- Ti6CuSnRh4 (P4/mmm): ML-r2SCAN meta-GGA estimated band-gap energy 0.0 eV
- amorphous Se-S-As-Si (15 at.% S, 14 at.% As and 5 at.% Si, balance Se): an ML model of a learned potential specific mass 3.7 g/cm^3
- SbOF2 (C2/m): ML-r2SCAN+rVV10 average electron effective mass 0.8 m_0
- Fm-3m Pt(111) on Pnma YF3(111): ML-r2SCAN+rVV10 with HSE06 band edges (remark: this method failed a lab check) barrier height ΦBn 5.0 eV
- ZnMo (Fd-3m): ML-r2SCAN meta-GGA ΔHf 0.1 eV per atom
- SnO2 (P-3m1), (0001) face, from the bulk band edges: ML-HSE06 hybrid DFT valence band maximum below the vacuum level 9.6 eV
- AlGaAs (12.5% Al)/In0.0625Al0.9375As0.125P0.875 heterojunction on GaAs(001): ML-HSE06 with spin–orbit coupling (remark: this method failed a lab check) VBO (Al0.125Ga0.875As − In0.0625Al0.9375As0.125P0.875) 0.8 eV
- amorphous zirconium silicon hafnium lanthanum oxide (Si/(Zr+Si+Hf+La) = 0.33, Hf/(Zr+Si+Hf+La) = 0.24, La/(Zr+Si+Hf+La) = 0.1): ML-r2SCAN with HSE06's shift (remark: a learned potential made the glass; this method failed a lab check) estimated optical band gap Eg from the Tauc plot 5.6 eV
- MoIr deposited on gallium nitride (0001): ML-r2SCAN with HSE06 band edges (remark: this method failed a lab check) barrier height ΦBn 1.6 eV
- film of tetragonal MnIr(112) on tetragonal copper gallium sulfide (101): ML-r2SCAN+rVV10 (remark: this method failed a lab check) interfacial work of separation 2.2 J/m^2
- BaAuTl2 (Cmcm): ML-r2SCAN meta-GGA plasma energy 3.8 eV
- stack with a mixed oxide of tungsten (75%) and samarium (25%) between amorphous SiO2 and amorphous HfO2: ML-r2SCAN meta-GGA (remark: a learned potential made the glass; this method failed a lab check; the HfO2 is largely crystalline) gate threshold voltage shift -0.26 V
- Sr0.5Pb0.5HfO3/Ba0.5Ca0.5TiO3 on LaScO3(001): an ML model of a dielectric-dependent hybrid with spin–orbit coupling (remark: this method failed a lab check) CBO (Ba0.5Ca0.5TiO3 − Sr0.5Pb0.5HfO3) -1.4 eV
- In0.3125Ga0.6875As0.5625Sb0.4375/In0.125Al0.1875Ga0.6875As0.75Sb0.25 on GaAs(001): ML-HSE06 with spin–orbit coupling (remark: this method failed a lab check) VBO (In0.3125Ga0.6875As0.5625Sb0.4375 − In0.125Al0.1875Ga0.6875As0.75Sb0.25) 0.4 eV
- BeCaAl4O8 (P63mc), (10-12) surface: ML-r2SCAN+U surface energy per unit area 1.8 J/m^2
- HfRu on amorphous Al2O3: ML-r2SCAN meta-GGA (remark: a learned potential made the glass; this method failed a lab check) effective workfunction Φ_eff 3.8 eV